Values estimated by a neural network for real and hypothetical materials:

Task: estimate the ML-r2SCAN+rVV10 with HSE06 band edges result for Pd(001) on HfO2(001) (baddeleyite structure).
Answer: electron injection barrier 2.27 eV

Task: estimate the ML-r2SCAN+rVV10 with HSE06 band edges result for the interface between Be(0001) and MgO(110) (rock salt structure).
Answer: electron injection barrier 2.75 eV

Q: What does ML-r2SCAN+rVV10 with HSE06 band edges give for the interface between Zr(0001) and Ca-terminated CaZrO3(010) (orthorhombic perovskite structure)?
A: The electron injection barrier is 0.90 eV.

Task: estimate the ML-r2SCAN+rVV10 with HSE06 band edges result for Ca(111) on BaO-ended BaZrO3(001) (cubic perovskite structure).
Answer: electron injection barrier 0.32 eV

Q: What does ML-r2SCAN+rVV10 with HSE06 band edges give for the interface between Nb(110) and Y2SiO5(−111) (X2 oxyorthosilicate structure)?
A: The electron injection barrier is 2.20 eV.

Task: estimate the ML-r2SCAN+rVV10 with HSE06 band edges result for the interface between Al(111) and Ti-terminated PbTiO3(100) (tetragonal perovskite structure).
Answer: electron injection barrier 0.43 eV

Task: estimate the ML-r2SCAN+rVV10 with HSE06 band edges result for Pb(001) on YF3(010) (β-YF3 structure).
Answer: electron injection barrier 3.46 eV

Q: What does ML-r2SCAN+rVV10 with HSE06 band edges give for In(101) on BeAl2O4(101) (olivine structure)?
A: The electron injection barrier is 4.21 eV.